BeRb2Po2 (P2_1/c); ML-r²SCAN; r2SCAN gap without SOC: 2.24 eV
RaBi2Ta2O9 (C2/c); ML-r²SCAN; r2SCAN gap without SOC: 3.04 eV
BeRb3H5 (I4/mcm); ML-r²SCAN; r2SCAN gap without SOC: 3.96 eV
C16H18Cl2N2OZn (P-1); ML-r²SCAN; r2SCAN gap without SOC: 2.56 eV
BaCuLaSe3 (P2_1/m); ML-r²SCAN; r2SCAN gap without SOC: 0.93 eV
Yb2Sr3B2SO12 (Pm); ML-r²SCAN; r2SCAN gap without SOC: 0.97 eV
Zr3CaSr2O9 (P4/mmm); ML-r²SCAN; r2SCAN gap without SOC: 3.82 eV
Ta7LuO19 (P422); ML-r²SCAN; r2SCAN gap without SOC: 3.58 eV
HoLu2Pa2BiO11 (Pc); ML-r²SCAN (remark: 4f levels left out); r2SCAN gap without SOC: 3.11 eV
K4Rb6Na2Cd9O15 (P-1); ML-r²SCAN; r2SCAN gap without SOC: 1.51 eV
MgScGaO4 (Imma); ML-r²SCAN; r2SCAN gap without SOC: 3.81 eV
SrGaAsO (Pmc21); ML-r²SCAN; r2SCAN gap without SOC: 1.56 eV
InAgI4 (P-42c); ML-r²SCAN; r2SCAN gap without SOC: 2.26 eV
CsLiNa2Te2 (P4mm); ML-r²SCAN; r2SCAN gap without SOC: 2.74 eV
Bi3RbS5 (Pnma); ML-r²SCAN; r2SCAN gap without SOC: 1.72 eV
C12H15N3Se2 (P-1); ML-r²SCAN; r2SCAN gap without SOC: 2.39 eV
Si12H12F3NO3S (P1); ML-r²SCAN; r2SCAN gap without SOC: 3.19 eV
C4H8N10O2 (P-1); ML-r²SCAN; r2SCAN gap without SOC: 2.38 eV
Cs2C3O3N3H (Cmcm); ML-r²SCAN; r2SCAN gap without SOC: 5.11 eV
GaSnLiF6 (P312); ML-r²SCAN; r2SCAN gap without SOC: 4.49 eV
SnZr2O6 (P-1); ML-r²SCAN; r2SCAN gap without SOC: 3.67 eV
C18H15ISn (P-1); ML-r²SCAN; r2SCAN gap without SOC: 3.44 eV
LiGaAsO4F (P2_1); ML-r²SCAN; r2SCAN gap without SOC: 4.15 eV
B9H7ClN2O2 (P21); ML-r²SCAN; r2SCAN gap without SOC: 3.85 eV